Task: estimate the ML-r2SCAN result for orthorhombic cesium sodium bismuth antimonide Cs4Na2BiSb (Pmm2) (at 300 K).
Answer: lattice thermal conductivity (c) 0.36 W/(m K)

Task: estimate the ML-r2SCAN result for orthorhombic calcium aluminum tantalum oxide Ca4AlTaO8 (Cmmm) (at 300 K).
Answer: lattice thermal conductivity (c) 4.0 W/(m K)

Task: estimate the ML-r2SCAN result for orthorhombic NaAlC4O8 (Cmcm) (at 300 K).
Answer: lattice thermal conductivity (c) 1.85 W/(m K)

Task: estimate the ML-r2SCAN+U result for NdCrO3 (Pnma) (at 300 K).
Answer: lattice thermal conductivity (c) 9.1 W/(m K)